AuAl2–Ge(110) interface
functional: ML-r2SCAN with HSE06 band edges
remark: this method failed a lab check
Ec − EF at the interface: 0.67 eV

VB2–c-BN(110) interface
functional: ML-r2SCAN with HSE06 band edges
remark: this method failed a lab check
Ec − EF at the interface: 3.10 eV

PtAl2–AlGaN2(000-1) interface
functional: ML-r2SCAN with HSE06 band edges
remark: this method failed a lab check
Ec − EF at the interface: 2.15 eV

LaGa2–InGaAs2(001) interface
functional: ML-r2SCAN with HSE06 band edges
remark: this method failed a lab check
Ec − EF at the interface: -0.35 eV

Pd2Si–H-terminated diamond(111) interface
functional: ML-r2SCAN with HSE06 band edges
remark: this method failed a lab check
Ec − EF at the interface: 4.77 eV

Zr5Ge3–InGaAs2(001) interface
functional: ML-r2SCAN with HSE06 band edges
remark: this method failed a lab check
Ec − EF at the interface: -0.07 eV

ScP–diamond(111) interface
functional: ML-r2SCAN with HSE06 band edges
remark: this method failed a lab check
Ec − EF at the interface: 4.05 eV

C49-TiSi2–AlGaN2(10-10) interface
functional: ML-r2SCAN with HSE06 band edges
remark: this method failed a lab check
Ec − EF at the interface: 1.33 eV

Ni2B–Si(110) interface
functional: ML-r2SCAN with HSE06 band edges
remark: this method failed a lab check
Ec − EF at the interface: 0.53 eV

ZrPd3–4H-SiC(000-1) interface
functional: ML-r2SCAN with HSE06 band edges
remark: this method failed a lab check
Ec − EF at the interface: 1.22 eV

Ni3B–ZnO(000-1) interface
functional: ML-r2SCAN with HSE06 band edges
remark: this method failed a lab check
Ec − EF at the interface: -0.16 eV

ScSi–c-BN(001) interface
functional: ML-r2SCAN with HSE06 band edges
remark: this method failed a lab check
Ec − EF at the interface: 3.38 eV